Machine-learning estimates, not calculations

{"compound": "hexagonal LaZn5 (10-10) with a trigonal Ti2O (10-10) overlayer", "method": "ML-estimated r2SCAN+rVV10", "work per unit area to separate the interface into two free surfaces [J/m2]": 3.3}